formula; space group; case; functional; remark; result
KRh4In5; P4/nmm; -; ML-DFT (r2SCAN); -; reflectivity (633 nm) 55 %
InO; I4/mmm; Sr on O's site; ML-DD-RSH-CAM; further charges may be stable; (0/+) thermodynamic transition level below the conduction band edge 0.3 eV
GeMgF6; R-3, no. 148; -; ML-DFT (r2SCAN); -; specific heat cv at 298 K 0.75 kJ/(kg K)
intermetallic V5Zr; Cmmm, no. 65; -; ML-DFT (r2SCAN); -; imaginary part of the dielectric constant due to interband transitions at 0.75 eV 46
KBaNaSnTe4; I4mm, no. 107; -; ML-hybrid DFT (HSE06); -; predicted band gap with SOC 1.0 eV
Ga2SnS5 (gallium tin sulfide); Pbam, no. 55; -; ML-DFT (r2SCAN); -; me* (DOS) 0.4 m0
Ca2Ga2Si (calcium gallium silicide); C2/m, no. 12; -; ML-r2SCAN+rVV10; -; cohesive energy Ec 3.6 eV atom⁻¹
intermetallic Ru2PdPt3; P4/mmm, no. 123; -; ML-DFT (r2SCAN); -; elastic stiffness constant C66 95 GPa
Cu3CIr2GaAl2; Amm2, no. 38; -; ML-DFT (r2SCAN); -; longitudinal sound velocity 5.3 km s⁻¹
SrNdPO; P-3m1, no. 164; -; ML-DFT (r2SCAN); -; specific heat cv at 298 K 0.33 kJ/(kg K)
In3Ga4Ag2SnPt; Cmm2, no. 35; -; ML-DFT (r2SCAN); -; first (lowest) plasmon energy 13 eV
Ni6GaB2 (nickel gallium boride); Immm, no. 71; -; ML-DFT (r2SCAN); -; cohesive energy Ec 5.1 eV atom⁻¹